ML estimates for possibly hypothetical materials (not simulated directly):

## MnBe₂As₂ [P3̄m1, no. 164]
ML-DFT (r2SCAN) results
bare plasma frequency ω_pl: 2.0 eV

## Hf3Mg3In3WN9 [Pna21], Hf and W on each other's sites, charge: 0
ML-DFT (r2SCAN) results
E_f (close antisite pair): 0.7 eV

## RbAuCl₂(112̄0) surface [R3̄, no. 148]
ML-r²SCAN+rVV10 results
ionization potential (IP): 5.9 eV

## stack with a mixed oxide of phosphorus (50%) and magnesium (50%) between amorphous SiO₂ and amorphous HfO₂
ML-DFT (r2SCAN) results
remark: a learned potential made the glass; this method failed a lab check; the HfO2 is largely crystalline
change in threshold voltage: -0.33 V